Estimates, from a fitted model

For each compound: ML-estimated highest phonon frequency [cm-1]; ML-estimated atomic volume [Å^3]; ML-estimated formation energy [eV/atom]; ML-estimated Young's modulus [gigapascals]
Ni₂TiS₄: 392, 16.06, -0.89, 103
VLu₆GaS₁₃: 415, 21.1, -1.88, 86
Sr₃Li₂Ti₆FeO₁₈: 839, 11.18, -3.13, 204
In₂Ru: 233, 18.75, -0.15, 160
Sn₀.₉₅Sc₀.₀₅O₁.₉₄₃₄: 788, 11.86, -2.07, 255
SrCa₀.₈Pd₀.₂Si: 287, 29.2, -0.58, 64
AlGe₇: 355, 21.9, -0.01, 96
AsCuS₂ [No. 122]: 368, 19.21, -0.26, 74
Na0.99Rb0.01Cl [Fm-3m]: 173, 22.6, -2.14, 34.9
Al₁₁Te₄: 370, 23.5, -0.23, 60
CeBSb₂ [No. 129]: 555, 24.0, -0.56, 92
Ba2Cd0.85Co0.15WO6: 843, 14.21, -2.63, 145
RbLiGa₂: 375, 26.7, -0.24, 35.0
Ag₂Zn₀.₉Fe₀.₁GeS₄ [No. 121]: 376, 21.4, -0.48, 57
In(AsO₃)₃: 996, 13.64, -1.51, 81
TbB0.81Al0.19S3: 830, 19.62, -1.50, 79
As₂SNF₁₁: 1168, 15.14, -1.77, 14.0
BeAl₁.₉₉₁₇Cr₀.₀₀₆Sc₀.₀₀₀₇Fe₀.₀₀₁₆O₄ [No. 62]: 908, 8.13, -3.43, 398
Al₀.₈₂Ga₀.₁₈N: 792, 10.61, -1.49, 304
CuP₂O₄: 1162, 13.33, -1.84, 44.5
CdPO₃: 1086, 13.34, -2.09, 80
Cs₂MgO₄: 867, 19.41, -1.65, 39.1
CrBiSe₃: 246, 23.4, -0.52, 61
Sr₂Mn₄Te₂H₂O₁₇: 1328, 12.32, -1.91, 106
SrH₄Ba₂(ClO₂)₂: 2702, 16.02, -2.25, 43.9
Ba3Sc2O5S: 667, 17.87, -3.34, 120
La₂Sm₂Te₃Se₃: 190, 29.7, -1.96, 70
Tm₄Ge₂Se₃O₇ [No. 141]: 691, 15.34, -2.76, 130
Ba₂PO₄: 970, 16.14, -3.24, 85
KB(CP)₄ [No. 88]: 1886, 21.5, 0.31, 18.2
Be₀.₂Zn₀.₈Se [No. 216]: 481, 21.5, -0.88, 84
YAl₃Gd₄O₁₂ [No. 155]: 773, 11.89, -3.74, 233